Surrogate-model predictions

At the ML-r²SCAN level, Se migration by the vacancy mechanism in MgO in Fm-3m (rock-salt, on O's site, paired with a vacancy of O, charge -2) shows a migration barrier of 5.18 eV.
According to estimated r²SCAN, diffusion of O-site Br via O vacancies in rutile GeO2 (triply positive) has a migration barrier of 2.51 eV.
At the surrogate r²SCAN level, diffusion of B-site Re via B vacancies in zinc-blende BN (singly positive) shows a migration barrier of 4.19 eV.
According to ML-estimated HSE06, diffusion of interstitial N in monoclinic ZrO2 (singly positive) has a migration barrier of 2.68 eV.
According to ML-estimated r²SCAN, diffusion of O-site P via O vacancies in corundum Al2O3 (singly negative) has a migration barrier of 4.88 eV.
At the ML-estimated r²SCAN level, diffusion of interstitial I in zinc-blende ZnTe (singly negative) shows a migration barrier of 0.94 eV.
At the surrogate HSE06 level, diffusion of interstitial Cl in rutile TiO2 (triply positive) shows a migration barrier of 1.25 eV.
At the ML-predicted r²SCAN level, diffusion of interstitial Co in bixbyite Y2O3 (singly negative) shows a migration barrier of 1.22 eV.
According to ML-predicted r²SCAN, diffusion of interstitial B in ordered zinc-blende InGaAs2 (triply positive) has a migration barrier of 1.2 eV.
At the estimated r²SCAN level, diffusion of Ag-site vanadium via Ag vacancies in fcc Ag shows a migration barrier of 0.6 eV.
At the ML-r²SCAN level, diffusion of interstitial Mo in wurtzite AlN (net charge 0) shows a migration barrier of 2.3 eV.
At the ML-r²SCAN level, diffusion of interstitial F in wurtzite GaN (singly positive) shows a migration barrier of 1.84 eV.